Compound & Symmetry & System & Method & κ_lat without phonon-isotope scattering [W/m-K] \\
\hline
Ca2Y3Lu2Cr3O20 & Pm & at a temperature of 300 K & ML-r²SCAN+U & 1.66 \\
GdAgSe2O8 & C2/m & at a temperature of 300 K & ML-r2SCAN & 0.86 \\
Ra2IBrF2 & P4/nmm & at a temperature of 300 K & ML-r²SCAN+rVV10 & 1.86 \\
MgFeSi2TeP8 & P1 & at a temperature of 300 K & ML-r2SCAN & 11.4 \\